These calculated values have been blurred a little, so none is exact

| Compound | Space group | System | Theory | Remark | Result |
|---|---|---|---|---|---|
| h-boron nitride | P6₃/mmc | Si–Si complex (Si_B–Si_B) | approximate HSE06 | - | binding energy E_b (Si_B[+] + Si_B[+] ⇌ (Si_B-Si_B)[2+], isolated defects minus complex) -0.33 eV |
| monoclinic hafnium dioxide | - | Ba–H complex (Ba_Hf–Hᵢ) | approximate HSE06 | the host may rearrange around Ba_Hf(0) | binding energy E_b (neutral pair from neutral constituents, isolated defects minus complex) 4.89 eV |
| gallium(III) arsenide | - | Sn–vacancy complex (Sn_Ga–V_Ga) | approximate HSE06 | Sn_Ga–v_Ga can rearrange into a lower defect; v_Ga can rearrange into a lower defect | binding energy E_b (Fermi energy at the conduction band edge, isolated defects minus complex) 0.97 eV |
| rhombohedral perovskite lanthanum aluminum oxide | - | Hf–N complex (Hf_Al–N_O) | approximate HSE06 | - | binding energy E_b (neutral pair from neutral constituents, isolated defects minus complex) 4.16 eV |
| indium(III) phosphide | - | S–Sn complex (S_P–Sn_In) | approximate HSE06 | - | binding energy E_b (S_P[+] + Sn_In[+] ⇌ (S_P-Sn_In)[2+], isolated defects minus complex) -0.58 eV |
| aluminum nitride | - | S–Ti complex (S_N–Ti_Al) | approximate HSE06 | - | binding energy E_b (S_N[+] + Ti_Al[+] ⇌ (S_N-Ti_Al)[2+], isolated defects minus complex) -0.68 eV |
| 4H-silicon carbide | P6₃mc | P–Ti complex (P_C–Ti_Si) | approximate HSE06 | - | binding energy E_b (neutral pair from neutral constituents, isolated defects minus complex) 1.35 eV |
| monoclinic zirconium oxide | - | C–Cl complex (C_O–Cl_O) | approximate HSE06 | a level of C_O–Cl_O may be missing | binding energy E_b (C_O[2+] + Cl_O[+] ⇌ (C_O-Cl_O)[3+], isolated defects minus complex) 0.42 eV |